Machine-learning estimates, not calculations

At the estimated r2SCAN+rVV10 level, Pm-3m BaNbO3(100) on Pnnm PtO2(110) (remark: this method failed a lab check: work of separation) shows an interface separation energy of 3.57 J/m2.

According to estimated r2SCAN+rVV10, P4/mmm MnPd(110) on Pnnm Ti2Se(010) has an interface separation energy of 3.2 J/m2.

According to estimated r2SCAN+rVV10, orthorhombic Ca₃GeO (110)/rhombohedral MgPSe₃ (0001) has an interface separation energy of 0.95 J/m2.

According to estimated r2SCAN+rVV10, Pm-3m CuAu3(110) on Fd-3m La2Zr2O7(110) (remark: this method failed a lab check: work of separation) has an interface separation energy of 1 J/m2.

According to estimated r2SCAN+rVV10, H-phase Ti₂AlN (0001)/tetragonal MnIr (110) has an interface separation energy of 5.34 J/m2.

According to estimated r2SCAN+rVV10, the interface between molybdenum (110) and Ca-terminated calcium titanate (010) (remark: this method failed a lab check: a work of adhesion's change between two substrates) has a work of interfacial separation per unit area of 1.36 J/m2.

At the estimated r2SCAN+rVV10 level, cubic ZrIr₃ (111)/L12 ScRh₃ (111) shows an interface separation energy of 5.25 J/m2.

At the estimated r2SCAN+rVV10 level, α-Ga (001)/hexagonal Zr₅Si₃ (10-11) shows an interface separation energy of 2.83 J/m2.

At the estimated r2SCAN+rVV10 level, NaCl-type indium monotelluride (111)/hexagonal aluminum diboride (0001) shows an interface separation energy of 1.19 J/m2.

At the estimated r2SCAN+rVV10 level, R-3m MgCN2(01-12) on P2/c GdTaO4(001) shows an interface separation energy of 1.02 J/m2.

According to estimated r2SCAN+rVV10, tetragonal PaAs₂ (001)/body-centered cubic molybdenum (100) has an interface separation energy of 3.13 J/m2.

At the estimated r2SCAN+rVV10 level, Pd(111) on B-ended W2B(001) (CuAl2 structure) (remark: this method has passed no lab check, and failed one on pairs that react) shows a work of interfacial separation per unit area of 4.35 J/m2.

At the estimated r2SCAN+rVV10 level, rhombohedral KLaTe₂ (10-14)/orthorhombic Sr₂PdO₃ (001) shows an interface separation energy of 0.55 J/m2.

At the estimated r2SCAN+rVV10 level, orthorhombic Pd₃Te₂ (010)/orthorhombic BaSiN₂ (010) (remark: this method failed a lab check: work of separation) shows an interface separation energy of 1.02 J/m2.

At the estimated r2SCAN+rVV10 level, hexagonal ruthenium (10-10)/hexagonal molybdenum disulfide (0001) (remark: this method failed a lab check: work of separation) shows an interface separation energy of 1.75 J/m2.

At the estimated r2SCAN+rVV10 level, C49 hafnium digermanide (010)/hexagonal Pt₂B (0001) shows an interface separation energy of 3.76 J/m2.

According to estimated r2SCAN+rVV10, fcc copper (110)/wolframite-type zinc tungstate (010) (remark: this method failed a lab check: work of separation) has an interface separation energy of 0.97 J/m2.

At the estimated r2SCAN+rVV10 level, Pnma Pt2Ge3(201) on Pmn21 AgCd2GaS4(100) (remark: this method failed a lab check: work of separation) shows an interface separation energy of 1 J/m2.

According to estimated r2SCAN+rVV10, hexagonal hafnium diboride (10-11)/orthorhombic dinickel silicide (001) has an interface separation energy of 4.11 J/m2.

At the estimated r2SCAN+rVV10 level, wurtzite-stannite copper zinc silicon sulfide (110)/tetragonal lutetium phosphate (110) shows an interface separation energy of 0.62 J/m2.

According to estimated r2SCAN+rVV10, tetragonal InGaP₂ (100) [zincblende (110)]/tetragonal tin dioxide (110) has an interface separation energy of 1.42 J/m2.

According to estimated r2SCAN+rVV10, α-Co₂Si (100)/orthorhombic Pt₃Ge₂ (100) has an interface separation energy of 3.9 J/m2.

At the estimated r2SCAN+rVV10 level, fcc copper (100)/rhombohedral MgAl₂Se₄ (0001) (remark: this method failed a lab check: work of separation) shows an interface separation energy of 0.56 J/m2.

At the estimated r2SCAN+rVV10 level, the interface between lead (001) and platinum silicide (011) (remark: this method has passed no lab check, and failed one on pairs that react) shows a work of interfacial separation per unit area of 1.35 J/m2.

At the estimated r2SCAN+rVV10 level, tetragonal AlGaAs₂ (100) [zincblende (110)]/tetragonal bismuth oxychloride (001) shows an interface separation energy of 0.34 J/m2.

At the estimated r2SCAN+rVV10 level, orthorhombic beryllium silicon nitride (100)/monoclinic SrGa₄O₇ (100) shows an interface separation energy of 2.93 J/m2.

According to estimated r2SCAN+rVV10, cubic LaRh₂ (110)/face-centered cubic palladium (110) has an interface separation energy of 4.27 J/m2.

At the estimated r2SCAN+rVV10 level, Fm-3m LaH2(111) on Cmcm NiB(010) shows an interface separation energy of 2.11 J/m2.

According to estimated r2SCAN+rVV10, hexagonal yttrium diboride (11-20)/cubic LaPt₂ (110) has an interface separation energy of 3.03 J/m2.

According to estimated r2SCAN+rVV10, hexagonal thulium (10-11)/anti-K2NiF4-type Ca₄Bi₂O (001) (remark: this method failed a lab check: work of separation) has an interface separation energy of 1.16 J/m2.

At the estimated r2SCAN+rVV10 level, silicon carbide (110) [F-43m]/tetragonal copper gallium telluride (110) shows an interface separation energy of 1.49 J/m2.

At the estimated r2SCAN+rVV10 level, pyrochlore bismuth iridate (111)/orthorhombic Y₃TaO₇ (110) (remark: this method failed a lab check: work of separation) shows an interface separation energy of 2.09 J/m2.